Estimates for ideal, clean interfaces

ML-predicted r²SCAN+rVV10 predicts that a Sb2TeSe2(0001)/YN(100) stack has a W_sep of 0.55 J/m2.

ML-predicted r²SCAN+rVV10 predicts that Pm-3m YPd3(100) on F-43m ZnSe(100) (remark: this method failed a lab check: work of separation) has a W_sep of 1.66 J/m2.